Properties predicted by machine learning for possibly hypothetical materials (not first-principles results):

| Compound | Space group | Case | Theory | Surface energy [J m-2] |
|---|---|---|---|---|
| Ag₂BaSiTe₂Se₂(001) slab | Fmm2, #42 | - | ML-r2SCAN+rVV10 | 0.45 |
| GeCo₂Pt₂(112) slab | I4/mmm, #139 | - | ML-r2SCAN meta-GGA | 1.41 |
| Ba5Pr5Ge6 | P3 | (11-20) surface | ML-r2SCAN+rVV10 | 0.81 |
| Co₂HgO₄(110) slab | Fd3̄m, #227 | - | ML-r2SCAN+U+rVV10 | 1.86 |
| Mn3Mo | Immm | (001) surface | ML-r2SCAN meta-GGA | 2.10 |
| Ag₄TaSc₃(011̄5) slab | R3̄m, #166 | - | ML-r2SCAN meta-GGA | 1.39 |
| RbScSnO4 | Pm | (10-1) surface | ML-r2SCAN+rVV10 | 0.90 |
| Hg₂KCl₅(100) slab | P2₁/m, #11 | - | ML-r2SCAN+rVV10 | 0.21 |
| Ga₃PSe₂As₂(010) slab | Pmn2₁, #31 | - | ML-r2SCAN+rVV10 | 0.39 |
| Cu₂Sr(031) slab | Imma, #74 | - | ML-r2SCAN meta-GGA | 0.69 |
| Hg₂₇PS₂₆(311) slab | F4̄3m, #216 | - | ML-r2SCAN meta-GGA | 0.29 |
| Cu₂Sr₆N(001) slab | P2₁/c, #14 | - | ML-r2SCAN meta-GGA | 0.46 |
| Mg₆BaGe₂(211) slab | P4/mmm, #123 | - | ML-r2SCAN+rVV10 | 0.84 |
| AlMo₃(110) slab | Pm3̄n, #223 | - | ML-r2SCAN+rVV10 | 3.36 |
| TiZrGa2 | P4/mmm | (111) surface | ML-r2SCAN meta-GGA | 1.59 |
| FeSc2TaS6 | I-4m2 | (001) surface | ML-r2SCAN meta-GGA | 0.42 |
| V₄Li₂O₁₁(201) slab | C2/m, #12 | - | ML-r2SCAN meta-GGA | 0.34 |
| VBaC(201) slab | P4/nmm, #129 | - | ML-r2SCAN meta-GGA | 0.60 |
| Hf₂ErSi₃N₆(0001) slab | P3m1, #156 | - | ML-r2SCAN meta-GGA | 0.36 |
| TiY₂N₃(112) slab | Immm, #71 | - | ML-r2SCAN meta-GGA | 1.17 |
| TlNaFr₂F₆(221) slab | Fm3̄m, #225 | - | ML-r2SCAN meta-GGA | 0.38 |
| ScCr2C2 | Fddd | (102) surface | ML-r2SCAN meta-GGA | 2.02 |
| Sr₃YGe₉Ir₂(001) slab | Fmmm, #69 | - | ML-r2SCAN meta-GGA | 0.89 |
| NaPSeS | P21 | (100) surface | ML-r2SCAN meta-GGA | 0.17 |
| Bi₆C₃N(131) slab | Cmmm, #65 | - | ML-r2SCAN+rVV10 | 0.29 |
| RbLa2AlMnTe2 | P63/mmc | (0001) surface | ML-r2SCAN+rVV10 | 0.46 |
| potassium zinc phosphate (KZnPO₄) | I4̄, #82 | (211) facet | ML-r2SCAN+rVV10 | 0.72 |
| Zn₈Pd₃Gd₃(101) slab | Imm2, #44 | - | ML-r2SCAN meta-GGA | 1.23 |
| Ga₃Mn₄Mg₃(0001) slab | R3̄m, #166 | - | ML-r2SCAN meta-GGA | 1.09 |
| Re₅Cu₃V₄(211) slab | Amm2, #38 | - | ML-r2SCAN meta-GGA | 3.01 |
| Au₃Ca₂(121) slab | Immm, #71 | - | ML-r2SCAN meta-GGA | 0.73 |
| YSbO₃(013) slab | Pnma, #62 | - | ML-r2SCAN meta-GGA | 0.54 |